- SiO₂-B₂O₃-P₂O₅-GeO₂ glass (molar ratio 70.7:13.2:6.6:9.6): ML-r²SCAN (remark: a learned potential made the glass) dielectric constant κ (static) 4.0
- amorphous Zn48Ga30W16In6 oxide: ML-r²SCAN (remark: a learned potential made the glass) dielectric constant κ (static) 13
- Al₀.₈Ga₀.₂O₀.₆N₀.₆ glass: ML-r²SCAN (remark: a learned potential made the glass) dielectric constant κ (static) 10
- Y₂O₃-B₂O₃-ZrO₂ glass (molar ratio 48.6:31.5:19.8): ML-r²SCAN (remark: a learned potential made the glass) dielectric constant κ (static) 14